crystal  functional  remark  energy of formation ΔEf [eV atom⁻¹]
a-Al18Ga11Se71  ML-r2SCAN+rVV10  a learned potential made the glass  -0.5
a-Zr0.39Mg0.32Hf0.29O1.68  ML-r2SCAN+rVV10  a learned potential made the glass  -3.5
amorphous Cr54Mg46 oxide  ML-r2SCAN+rVV10  a learned potential made the glass  -2.4
a-H29N28P43 (2.492 g/cm3)  ML-r2SCAN+rVV10  a learned potential made the glass  -0.3
amorphous Si36Se40S24  ML-r2SCAN+rVV10  a learned potential made the glass  -0.4
amorphous Al36Zr31La25Si8 oxide  ML-r2SCAN+rVV10  a learned potential made the glass  -3.5
a-Te0.78La0.15B0.07OxNy (N/(N+O) = 0.13)  ML-r2SCAN+rVV10  a learned potential made the glass  -1.5
amorphous Hf39Al32Zr29 oxynitride with 38% N  ML-r2SCAN+rVV10  a learned potential made the glass  -2.8